Surrogate-model predictions

| Formula | Symmetry | Case | Method | Remark | Result |
|---|---|---|---|---|---|
| HfO2 | Pca21 | copper in an interstitial position neighboring a substitutional fluorine impurity at the oxygen site | ML-HSE06 | shallow levels aren't counted | (2+/0) charge transition level below the CBM 1.41 eV |
| wurtzite GaN | P63mc | substitutional titanium impurity at the gallium site neighboring a substitutional manganese impurity at the gallium site | surrogate HSE06 | shallow levels aren't counted | (+/0) charge transition level below the CBM 2.06 eV |
| cubic diamond (C) | - | carbon self-interstitial neighboring a substitutional oxygen impurity | estimated HSE06 | shallow levels aren't counted | (2+/+) charge transition level below the CBM 4.99 eV |
| monoclinic Ga2O3 | - | substitutional tungsten impurity at the gallium site neighboring a substitutional molybdenum impurity at the gallium site | ML-HSE06 | shallow levels aren't counted | (+/0) charge transition level below the CBM 0.74 eV |
| Si2N2O | Cmc21 | C on O's site next to Se on O's site | estimated HSE06 | shallow levels aren't counted | (2+/+) charge transition level below the CBM 5.98 eV |
| zincblende SiGe | - | substitutional hafnium impurity at the germanium site neighboring a substitutional fluorine impurity at the germanium site, an ordered alloy | estimated HSE06 | shallow levels aren't counted | (+/-) charge transition level below the CBM 0.38 eV |
| low quartz (SiO2) | - | substitutional zinc impurity at the silicon site neighboring a substitutional tellurium impurity at the oxygen site | ML-HSE06 | shallow levels aren't counted | (+/0) charge transition level below the CBM 4.97 eV |
| cubic GaP | - | substitutional titanium impurity at the gallium site neighboring a substitutional selenium impurity at the phosphorus site | ML-estimated HSE06 | shallow levels aren't counted | (2+/+) charge transition level below the CBM 1.85 eV |
| 4H-SiC | P63mc | substitutional oxygen impurity at the silicon site neighboring a substitutional arsenic impurity at the silicon site | ML-HSE06 | shallow levels aren't counted | (0/-) charge transition level below the CBM 0.6 eV |
| cubic Sc2O3 | - | substitutional gallium impurity at the oxygen site neighboring a substitutional silver impurity at the scandium site | ML-estimated HSE06 | shallow levels aren't counted | (4+/3+) charge transition level below the CBM 5.13 eV |
| Cu2O | Pn-3m | Ag on Cu's site next to F on O's site | ML-estimated HSE06 | shallow levels aren't counted | (+/0) charge transition level below the CBM 1.23 eV |
| zinc-blende GaSb | F-43m | C on Ga's site next to C on Ga's site | surrogate HSE06 | shallow levels aren't counted | (2+/0) charge transition level below the CBM 0.49 eV |